At the ML-r2SCAN+rVV10 level, AgMg(110)/LiTaO3(10−10) (lithium niobate structure) (remark: this method failed a lab check) shows a min(W_sep, 2γ_metal) of 1.08 J/m^2. According to ML-r2SCAN+rVV10, Re(0001)/BaO(001) (rock salt structure) (remark: this method failed a lab check) has a min(W_sep, 2γ_metal) of 1.02 J/m^2. According to ML-r2SCAN+rVV10, Tl(0001) on HfSi2(101) (C49 structure) (remark: this method failed a lab check) has a min(W_sep, 2γ_metal) of 0.92 J/m^2. At the ML-r2SCAN+rVV10 level, Ni(001)/NbB(010) (CrB structure) (remark: this method failed a lab check) shows a min(W_sep, 2γ_metal) of 4.84 J/m^2. According to ML-r2SCAN+rVV10, Ca(001)/YOF(0001) (rhombohedral oxyfluoride structure) (remark: this method failed a lab check) has a min(W_sep, 2γ_metal) of 0.453 J/m^2. According to ML-r2SCAN+rVV10, Li(110)/AlF3(01−12) (rhombohedral trifluoride structure) (remark: this method failed a lab check) has a min(W_sep, 2γ_metal) of 0.84 J/m^2. At the ML-r2SCAN+rVV10 level, Sn(100)/Zr-terminated SrZrO3(101) (orthorhombic perovskite structure) (remark: this method failed a lab check) shows a min(W_sep, 2γ_metal) of 0.71 J/m^2. According to ML-r2SCAN+rVV10, Tl(0001)/HfC(110) (rock salt structure) (remark: this method failed a lab check) has a min(W_sep, 2γ_metal) of 0.92 J/m^2. At the ML-r2SCAN+rVV10 level, Cr(110)/GeO2(110) (rutile structure) (remark: this method failed a lab check) shows a min(W_sep, 2γ_metal) of 2.29 J/m^2. At the ML-r2SCAN+rVV10 level, Os(0001)/TaN-terminated Ta2N(11−21) (ε-Fe2N structure) (remark: this method failed a lab check) shows a min(W_sep, 2γ_metal) of 5.0 J/m^2. According to ML-r2SCAN+rVV10, Cu(001)/Al-terminated Ti2AlC(0001) (211 MAX structure) (remark: this method failed a lab check) has a min(W_sep, 2γ_metal) of 3.38 J/m^2. According to ML-r2SCAN+rVV10, Ni(111)/IrO2(110) (rutile structure) (remark: this method failed a lab check) has a min(W_sep, 2γ_metal) of 2.83 J/m^2. According to ML-r2SCAN+rVV10, Ag(111)/ZnWO4(010) (wolframite structure) (remark: this method failed a lab check) has a min(W_sep, 2γ_metal) of 0.66 J/m^2. According to ML-r2SCAN+rVV10, Pd(001)/HfO2(001) (baddeleyite structure) (remark: this method failed a lab check) has a min(W_sep, 2γ_metal) of 1.49 J/m^2. At the ML-r2SCAN+rVV10 level, Sn(100)/C(110) (diamond structure) (remark: this method failed a lab check) shows a min(W_sep, 2γ_metal) of 1.20 J/m^2. According to ML-r2SCAN+rVV10, Ni(111)/Ti-terminated Ti3AlC2(0001) (312 MAX structure) (remark: this method failed a lab check) has a min(W_sep, 2γ_metal) of 5.1 J/m^2. According to ML-r2SCAN+rVV10, V(110)/Al-terminated LiAlO2(101) (γ-LiAlO2 structure) (remark: this method failed a lab check) has a min(W_sep, 2γ_metal) of 2.40 J/m^2. At the ML-r2SCAN+rVV10 level, CuZn(110)/NaCl(001) (rock salt structure) (remark: this method failed a lab check) shows a min(W_sep, 2γ_metal) of 0.296 J/m^2. According to ML-r2SCAN+rVV10, TiAl(101)/YTaO4(−111) (M′-fergusonite structure) (remark: this method failed a lab check) has a min(W_sep, 2γ_metal) of 1.54 J/m^2. At the ML-r2SCAN+rVV10 level, Ru(0001)/B-terminated ZrB2(0001) (aluminium diboride structure) (remark: this method failed a lab check) shows a min(W_sep, 2γ_metal) of 5.7 J/m^2. At the ML-r2SCAN+rVV10 level, RuAl(110) on Ta2O5(111) (B-type pentoxide structure) (remark: this method failed a lab check) shows a min(W_sep, 2γ_metal) of 1.30 J/m^2. At the ML-r2SCAN+rVV10 level, Pd(111) on V-ended V3Si(001) (A15 structure) (remark: this method failed a lab check) shows a min(W_sep, 2γ_metal) of 3.66 J/m^2. At the ML-r2SCAN+rVV10 level, Na(110)/Al2O3(0001) (corundum structure) (remark: this method failed a lab check) shows a min(W_sep, 2γ_metal) of 0.55 J/m^2. According to ML-r2SCAN+rVV10, CoAl(110)/V-terminated V3Si(001) (A15 structure) (remark: this method failed a lab check) has a min(W_sep, 2γ_metal) of 4.00 J/m^2. At the ML-r2SCAN+rVV10 level, CoAl(110) on SrF2(110) (fluorite structure) (remark: this method failed a lab check) shows a min(W_sep, 2γ_metal) of 0.51 J/m^2. According to ML-r2SCAN+rVV10, Fe(110)/Sr-terminated SrZrO3(101) (orthorhombic perovskite structure) (remark: this method failed a lab check) has a min(W_sep, 2γ_metal) of 1.32 J/m^2. According to ML-r2SCAN+rVV10, NiAl(110)/NaTaO3(001) (orthorhombic perovskite structure) (remark: this method failed a lab check) has a min(W_sep, 2γ_metal) of 1.00 J/m^2. At the ML-r2SCAN+rVV10 level, Al3Sc(111)/Al-terminated Ti3AlC2(0001) (312 MAX structure) (remark: this method failed a lab check) shows a min(W_sep, 2γ_metal) of 2.31 J/m^2. According to ML-r2SCAN+rVV10, CuZn(110)/WO2(111) (tugarinovite structure) (remark: this method failed a lab check) has a min(W_sep, 2γ_metal) of 1.42 J/m^2. At the ML-r2SCAN+rVV10 level, Ta(110)/Pb-terminated PbTiO3(100) (tetragonal perovskite structure) (remark: this method failed a lab check) shows a min(W_sep, 2γ_metal) of 1.44 J/m^2. According to ML-r2SCAN+rVV10, In(101) on PtSi(210) (MnP structure) (remark: this method failed a lab check) has a min(W_sep, 2γ_metal) of 1.02 J/m^2. According to ML-r2SCAN+rVV10, Ag(001)/KMgF3(110) (cubic perovskite structure) (remark: this method failed a lab check) has a min(W_sep, 2γ_metal) of 0.454 J/m^2.